# Surrogate-model predictions for known or invented materials (not first-principles results)

We ran ML-r2SCAN+rVV10 on Au3TaSe4 in P-43m, #215 and found that its m_e* is 0.196 m0.
When Ca2YTaO6 in Pc, #7 is calculated with ML-r2SCAN, the m_e* is 1.95 m0.
When La4CoO8 in Cmmm is calculated with ML-r2SCAN, the m_e* is 6.6 m0.
We ran ML-r2SCAN+rVV10 on C20H20Cl2N2O4 in P-1, #2 and found that its m_e* is 6.3 m0.
When KZrS3 in C2/c, #15 is calculated with ML-r2SCAN+rVV10, the m_e* is 1.47 m0.
When Al4Si2SbH3O14 in P-1, #2 is calculated with ML-r2SCAN, the m_e* is 0.78 m0.
We ran ML-r2SCAN+rVV10 on BaSrYPaAs2P2 in P1, #1 and found that its m_e* is 0.51 m0.
When SrSiB2O6 in P2_12_12_1, #19 is calculated with ML-r2SCAN, without spin-orbit coupling, over all directions, the m_e* is 0.54 m0.
We ran ML-HSE06 with spin-orbit coupling where it matters, over all directions on ordered MgTe0.75S0.25 in P6_3/mmc, #194 and found that its m_e* is 0.31 m0.
We ran ML-r2SCAN+rVV10 on K2InP2S7 in C2/m, #12 and found that its m_e* is 1.19 m0.
We ran ML-r2SCAN on BaLaReN4 in P2_1/m, #11 and found that its m_e* is 1.28 m0.
When Ca3Ag2Zn2P4 in P6_3/mcm, #193 is calculated with ML-r2SCAN, the m_e* is 0.48 m0.
We ran ML-r2SCAN on NaLiPdF6 in Pm, #6 and found that its m_e* is 6.9 m0.
When SrSn2F6 in C2/m, #12 is calculated with ML-r2SCAN+rVV10, the m_e* is 0.80 m0.
We ran ML-r2SCAN+U+rVV10 on Cs2VI4Br2 in P-1 and found that its m_e* is 2.8 m0.
We ran ML-r2SCAN on LiMg2GaP3Br5 in C2/c, #15 and found that its m_e* is 1.03 m0.
When Na2Cd3Se2S4 in C2, #5 is calculated with ML-r2SCAN, the m_e* is 0.33 m0.
We ran ML-r2SCAN+rVV10 on Ca3ZnSe4 in P2_1/m, #11 and found that its m_e* is 0.41 m0.
When RaMnO3 in C2/m, #12 is calculated with ML-r2SCAN+U, the m_e* is 5.5 m0.
When Ca2Si3S8 in P21 is calculated with ML-r2SCAN+rVV10, the m_e* is 1.27 m0.
When NaLi17O9 in Imm2 is calculated with ML-r2SCAN, the m_e* is 0.67 m0.
When Pd3PtBr8 in I-43m is calculated with ML-r2SCAN+rVV10, the m_e* is 1.97 m0.
When Li2V(TiO3)(PO4) in P21 is calculated with ML-r2SCAN+U, the m_e* is 6.6 m0.
When VCr3FeNi3O12 in Pbcn, #60 is calculated with ML-r2SCAN+U, the m_e* is 12.1 m0.
When LaMo2O7F in P2/c is calculated with ML-r2SCAN, the m_e* is 3.2 m0.
We ran ML-r2SCAN on Ca3SO6 in Fmm2, #42 and found that its m_e* is 0.63 m0.
When AgCdCoS3 in Cm, #8 is calculated with ML-r2SCAN+rVV10, the m_e* is 1.35 m0.
When CaCdAlAsS2 in R3m is calculated with ML-r2SCAN+rVV10, the m_e* is 0.28 m0.
We ran ML-r2SCAN+rVV10 on Cs2MgGeCl6 in P1, #1 and found that its m_e* is 0.92 m0.
We ran ML-r2SCAN on Bi7InO12 in I2_12_12_1, #24 and found that its m_e* is 0.93 m0.
When Na3NiO2 in P4_2/mnm, #136 is calculated with ML-r2SCAN+rVV10, the m_e* is 12.1 m0.
When RbKSeO3 in P-3m1, #164 is calculated with ML-r2SCAN, the m_e* is 1.59 m0.